Surrogate-model predictions

Calculations on Pt (111) deposited on YPO4 (100) with ML-predicted r²SCAN+rVV10 (remark: this method failed a lab check: a work of adhesion's change between two substrates) yield an interface separation energy of 0.85 J m⁻².
Calculations on Pt2B (0001) on a RbO (011) substrate with ML-predicted r²SCAN+rVV10 (remark: this method failed a lab check: work of separation) yield a work of separation per unit area of 0.81 J m⁻².
Calculations on WSi2 (110) on a Pd3S (111) substrate with ML-predicted r²SCAN+rVV10 yield a work of separation per unit area of 3.42 J m⁻².
With ML-predicted r²SCAN+rVV10, we obtain for TiAl (101) on a Pt2B (0001) substrate a work of separation per unit area of 4.92 J m⁻².
Calculations on Na (100) on a NbP (101) substrate with ML-predicted r²SCAN+rVV10 yield a work of separation per unit area of 1.65 J m⁻².
With ML-predicted r²SCAN+rVV10, we obtain for AgBr (100) on a cubic CdS (100) substrate a work of separation per unit area of 0.82 J m⁻².
Calculations on Ca3SnO (110) on a LaCuOSe (102) substrate with ML-predicted r²SCAN+rVV10 yield a work of separation per unit area of 1.13 J m⁻².
Calculations on TaSi2 (10-10) on a KZnF3 (110) substrate with ML-predicted r²SCAN+rVV10 (remark: this method failed a lab check: work of separation) yield a work of separation per unit area of 1.23 J m⁻².